1. hydridosilsesquioxane (10-12) [P321]: ML-r²SCAN ionization potential (IP) 7.70 eV
2. Be2ScNbSi2O10 [P-1], (110) surface: ML-r²SCAN ionization potential (IP) 7.60 eV
3. copper(I) perrhenate (110) [Pnma]: ML-r²SCAN+U+rVV10 ionization potential (IP) 6.45 eV
4. mercury cadmium fluoride HgCd2F6 [P-6], (10-10) facet: ML-r²SCAN+rVV10 ionization potential (IP) 8.19 eV
5. strontium bismuth oxide Sr4Bi6O13 [Amm2], (010) facet: ML-r²SCAN+rVV10 ionization potential (IP) 4.87 eV
6. lanthanum europium oxide La7EuO12 [C2/c], (11-1) facet: ML-r²SCAN ionization potential (IP) 4.47 eV
7. SrLaNiSbO6 [Pc], (010) surface: ML-r²SCAN ionization potential (IP) 5.80 eV
8. Cs3SbSe4 (001) [P1]: ML-r²SCAN ionization potential (IP) 4.48 eV